To the reader: each result here is what a machine-learned model estimates the named functional would give, not a calculation or measurement. Some random noise has been added.

In the case of substitutional Y neighboring the vanadium interstitial in α-Ge, the E_b for neutral pair from neutral constituents (energy cost of separating the pair) from ML-hybrid DFT (HSE06) is 1.9 eV.
According to ML-hybrid DFT (HSE06), the interstitial trapping energy (energy before capture minus energy after, neutral charge states throughout) for the Fe_i defect bound to the dopant-decorated vacancy S3V in diamond-cubic germanium equals 2.1 eV.
For a system consisting of the Na_{Ge}–Taᵢ pair in Ge, the ML-hybrid DFT (HSE06) pairing energy for neutral pair from neutral constituents (energy released on pairing) is 2.6 eV.
Based on ML-hybrid DFT (HSE06), the interstitial trapping energy (energy before capture minus energy after, neutral charge states throughout) for the defect in Si-I made by adding one Co atom in an interstitial position to the vacancy-dopant cluster Be2V is estimated at 2.6 eV.
For a system consisting of the C interstitial trapped by the TeV complex in α-germanium, the ML-hybrid DFT (HSE06) neutral-interstitial binding energy is 3.5 eV.
This section concerns a monovacancy with two Bi and one C substituted in its first shell in diamond cubic Si, whose total binding energy (neutral cluster relative to all its separate neutral parts, positive if bound) in ML-hybrid DFT (HSE06) is 4.0 eV.
We report the ML-hybrid DFT (HSE06) binding energy (positive if they attract) (between neutral defects) for a defect pair of manganese on a lattice site and interstitial tantalum in diamond-cubic germanium as 2.7 eV.
The interstitial binding energy (relative to the existing neutral cluster and a distant neutral interstitial, positive if bound) for the complex formed when one Na atom in an interstitial position joins the As4V cluster in germanium, according to ML-hybrid DFT (HSE06), is 1.7 eV.
Entry for a vacancy whose nearest neighbours include two S and two Al in diamond cubic Si (remark: all defects neutral): ML-hybrid DFT (HSE06) overall binding energy = 7.2 eV.
As for a pair made of a Ni-on-Si substitution and a Zr-on-Si substitution in zinc-blende Si₀.₅Ge₀.₅ (an ordered alloy), the pair binding energy (neutral pair from neutral constituents, isolated defects minus complex) with ML-hybrid DFT (HSE06) comes out at 0.92 eV.
In the case of Be on Si's site next to Pd on Si's site in zinc-blende SiGe (F-43m, an ordered alloy), the pairing energy (neutral pair from neutral constituents, positive = bound) from ML-hybrid DFT (HSE06) is 0.1 eV.
ML-hybrid DFT (HSE06) predicts the association energy (neutral pair from neutral constituents, positive = bound) for Fe on Ge's site next to interstitial W in zinc-blende SiGe (F-43m, an ordered alloy) to be 1.9 eV.
Modelling a vacant site bordered by two Ga and two N in substitutional positions in diamond cubic Si (Fd-3m) with ML-hybrid DFT (HSE06), one finds that the full dissociation energy (cost of separating the cluster into a vacancy and individual dopants, all neutral) is 7.34 eV.
As for a vacancy with four P on neighbouring lattice sites in diamond cubic Si (Fd-3m) after capturing an extra Au atom between lattice sites, the attachment energy (one extra neutral interstitial joining a neutral cluster, positive if bound) with ML-hybrid DFT (HSE06) comes out at 3.9 eV.
For a system consisting of the vacancy-centred ZnBeV cluster in diamond-cubic Ge (Fd-3m), the ML-hybrid DFT (HSE06) total association energy (energy released when the vacancy and all dopants come together, all species neutral) is 1.6 eV.
For the stepwise interstitial binding energy of a single N interstitial attached to a single Sb2V defect in Si (remark: all defects neutral), ML-hybrid DFT (HSE06) yields 2.64 eV.
The ML-hybrid DFT (HSE06) number for the binding energy of the complex (neutral defects, isolated defects minus complex) of Ag_Ge-Na_i in Ge is 1.0 eV.
The ML-hybrid DFT (HSE06) prediction for the total binding energy (neutral cluster relative to all its separate neutral parts, positive if bound) of a vacancy decorated with one B and two Te on adjacent substitutional sites in diamond cubic Si (Fd-3m) is about 6.9 eV.
